Values estimated by a neural network for real and hypothetical materials (not calculations)

[ML-r2SCAN] GaMn on amorphous HfSiO4 (remark: a learned potential made the glass): unrelaxed work of adhesion = 0.3 J m-2
[ML-r2SCAN] amorphous Al₂O₃ with a crystalline Mo₃Ta metal gate (remark: a learned potential made the glass; this method failed a lab check): effective work function = 4.2 eV
[ML-r2SCAN] scandium pyrogermanate in C2/m, #12: εs = 12
[ML-r2SCAN] metallic rhodium in Fm3̄m, #225, Cr in dilute solid solution: solution enthalpy referenced to the pure solute element = -0.6 eV
[ML-r2SCAN] Sc₂Zn₃In in Fmmm, #69: predicted band-gap energy = 0.0 eV
[ML-HSE06+SOC] interface of InAs with In₀.₃₇₅Al₀.₅Ga₀.₁₂₅As grown on InAs(110) (remark: this method failed a lab check): valence band step from In₀.₃₇₅Al₀.₅Ga₀.₁₂₅As to InAs = 0.1 eV
[ML-r2SCAN] Rb6TlGaSb4 in P-1: isotropic average of the lattice thermal conductivity tensor at 300 K without isotopic disorder (phonon Boltzmann equation, r2SCAN meta-GGA) = 0.28 W/mK
[ML-r2SCAN+rVV10 with HSE06 band edges] Pd(001) in contact with Si₃N₄(101̄0) (β-silicon nitride structure): φBn = 4.0 eV
[ML-r2SCAN] ordered HfGa₀.₇₅Al₀.₂₅ in Pmm2, #25: predicted band-gap energy = 0.0 eV
[ML-HSE06] amorphous La₀.₅₂Si₀.₃₃Sr₀.₁₅O₁.₅₉ (remark: a learned potential made the glass): predicted bandgap with tail states = 5.3 eV
[ML-r2SCAN+rVV10] BiAuMgS₃ in C2, #5: electron band mass = 0.4 m₀
[ML-r2SCAN with HSE06 band edges] Ca2In on 4H-SiC(000-1) (remark: this method failed a lab check): φBn = 2.4 eV